Neural-network predictions for known or invented materials (not first-principles results):

ML-r²SCAN with HSE06 band edges gives Al on the Si site in L21 Fe2TiSi (remark: further charges may be stable) a transition level above valence band (0/-1) of 0.03 eV.
ML-r²SCAN and r²SCAN+rVV10 gives Cd6GeTe8 in P-42m an electronic permittivity of 8.6.
ML-r²SCAN predicts that lithium metathiogermanate in Cmc21 has an electronic permittivity by r2SCAN of 4.36.
ML-r²SCAN predicts that SrIrSi in P213 has a plasma frequency of 3.40 eV.
ML-r²SCAN gives NaCaPt2Se5 in P-31m a bulk modulus of 35.1 GPa.
ML-G0W0 with spin-orbit coupling predicts that the scandium aluminum bismuth oxide ScAl8Bi7O24 in R-3c has an estimated band gap of 4.12 eV.
ML-r²SCAN gives VMo2CoP4 in P-3m1 a plasma frequency of 2.85 eV.
ML-r²SCAN with HSE06 band edges predicts that Pm on the Ca site in burnt lime in Fm-3m (remark: further charges may be stable; 4f levels left out) has a transition level above valence band (+1/0) of 5.28 eV.
ML-r²SCAN predicts that the (10-14) facet of Co-Ru compound Co3Ru4 in R-3m has a surface energy of 2.49 J/m².
ML-r²SCAN gives amorphous Cu55Ge25P20 oxide (remark: a learned potential made the glass) a static dielectric constant of 8.8.
ML-r²SCAN predicts that a Na3Cd4SbS8(210) slab in P-43m has an ionization energy of 5.09 eV.
ML-r²SCAN gives the potassium copper indium sulfide KCuIn10S16 in P-4m2 an electron effective mass of 0.180 electron masses.
ML-r²SCAN gives the lithium tantalum oxide LiTa3O8 in P21/c an electronic permittivity by r2SCAN of 4.64.
ML-r²SCAN+rVV10 predicts that P-3m1 La2O3(01-11) on C2/c CaAl4O7(100), fit 2 (remark: this method failed a lab check) has a work of separation of 1.30 J/m².
ML-r²SCAN+U predicts that a FeGeSbO6(100) slab in Pna21 (from the bulk band edges) has an ionization energy of 8.43 eV.
ML-r²SCAN+rVV10 gives the molybdenum nitride Mo3N2 in Immm a bulk modulus of 343 GPa.